# Neural-network predictions for known or invented materials (not first-principles results)

InxGa1−xAs (x = 0.4375)/MgS1−xSex (x = 0.5625) heterojunction grown on InP(001) by ML-HSE06 with spin–orbit coupling (remark: this method failed a lab check) → VBO (first layer relative to the second layer) 1.97 eV
Tm3AlO6 [Cmc21] by ML-r2SCAN, quasi-harmonic to first order → αV/3 at room temperature (r2SCAN) 7.8 10⁻⁶/K
CsRbZr6O2 [Cm, monoclinic], (110)-oriented surface by ML-r2SCAN meta-GGA → E_surf 0.55 J m⁻²
Ca2Ge3O8 [C2/m, monoclinic], Zn_{Ca} by ML-DD-RSH-CAM (remark: further charges may be stable) → E(+/0) - E_VBM 2.08 eV
Zn0.3125Cd0.6875S0.4375Te0.5625/AlSb heterojunction grown on GaSb(001) by ML-HSE06 with spin–orbit coupling (remark: this method failed a lab check) → VBO (first layer relative to the second layer) -0.73 eV
BaAlGe4N7 [P6_3mc, hexagonal], (11-20)-oriented surface by ML-r2SCAN meta-GGA → ionization energy 5.69 eV
amorphous Pd0.3Si0.35B0.11C0.24 (2.020 g/cm3) by ML-r2SCAN+rVV10 (remark: a learned potential made the glass) → per-atom formation energy 0.17 eV per atom
Th2RhSi [P4/mmm, tetragonal] by ML-r2SCAN+rVV10 → K0 109 GPa
Ca0.5Pb0.5Zr0.75Ti0.25O3/Ba0.5Pb0.5Hf0.5Ti0.5O3 heterojunction grown on BaZr0.25Ti0.75O3(001) by an ML model of a dielectric-dependent hybrid with spin–orbit coupling (remark: this method failed a lab check) → CBO (second layer relative to the first layer) -0.27 eV
NbSi3–a-ZrO2 interface, with 4.5 O/nm² at the interface by ML-r2SCAN meta-GGA (remark: a learned potential made the glass) → unrelaxed work of separation 3.09 J m⁻²
Ce4MgN5 [I4/mmm], neutral N vacancy, N-rich by ML-r2SCAN meta-GGA → formation energy E_f 2.87 eV
Nb2Pd9Mg [P4/mmm, tetragonal] by ML-r2SCAN meta-GGA → unscreened plasma frequency 2.20 eV